Machine-learning estimates, not calculations

Task: estimate the estimated r²SCAN+rVV10 result for tetragonal Ti4O5(100) on cubic Cr3Si(100).
Answer: interface separation energy 3.35 J/m^2

Q: What does estimated r²SCAN+rVV10 give for hexagonal NbN(10-11) on orthorhombic W2C(101)?
A: The interface separation energy is 4.15 J/m^2.

Q: What does estimated r²SCAN+rVV10 give for Fd-3m YRh2(110) on Immm LiC(011) (remark: this method failed a lab check: work of separation)?
A: The interface separation energy is 2.07 J/m^2.

Task: estimate the estimated r²SCAN+rVV10 result for hexagonal TaS2(0001) on cubic YB6(111).
Answer: interface separation energy 1.17 J/m^2

Task: estimate the estimated r²SCAN+rVV10 result for hexagonal Co(10-11) on rhombohedral PtTe(0001).
Answer: interface separation energy 1.87 J/m^2

Task: estimate the estimated r²SCAN+rVV10 result for rhombohedral LaCuO3(11-20) on tetragonal TiH2(112).
Answer: interface separation energy 4.35 J/m^2

Task: estimate the estimated r²SCAN+rVV10 result for trigonal Ta2C(0001) on hexagonal La10Si8O3(10-10).
Answer: interface separation energy 3.02 J/m^2

Q: What does estimated r²SCAN+rVV10 give for Pnma HfSi(001) on Pnma SrCaGe(100) (remark: this method failed a lab check: work of separation)?
A: The interface separation energy is 1.13 J/m^2.

Q: What does estimated r²SCAN+rVV10 give for P63/mmc Ru(10-10) on P63/mmc Cr2AlC(10-10)?
A: The interface separation energy is 3.77 J/m^2.

Q: What does estimated r²SCAN+rVV10 give for orthorhombic Ca2Ge(100) on tetragonal BaZrN2(001)?
A: The interface separation energy is 1.14 J/m^2.

Q: What does estimated r²SCAN+rVV10 give for Cmce Ga(111) on Pnma BaCO3(001) (remark: this method failed a lab check: work of separation)?
A: The interface separation energy is 0.46 J/m^2.

Q: What does estimated r²SCAN+rVV10 give for P63/mcm Nb5N6(10-10) on I4/mcm Hf2Si(101)?
A: The interface separation energy is 3.77 J/m^2.

Task: estimate the estimated r²SCAN+rVV10 result for hexagonal Hf(10-11) on orthorhombic La3TaO7(001) (remark: this method failed a lab check: work of separation).
Answer: interface separation energy 2.3 J/m^2

Task: estimate the estimated r²SCAN+rVV10 result for cubic NdPt2(111) on hexagonal AlTi4N3(0001).
Answer: interface separation energy 3.84 J/m^2

Q: What does estimated r²SCAN+rVV10 give for tetragonal In(101) on hexagonal Ti(0001)?
A: The interface separation energy is 2.73 J/m^2.

Task: estimate the estimated r²SCAN+rVV10 result for hexagonal CdS(11-20) on monoclinic La2SiO5(100).
Answer: interface separation energy 0.84 J/m^2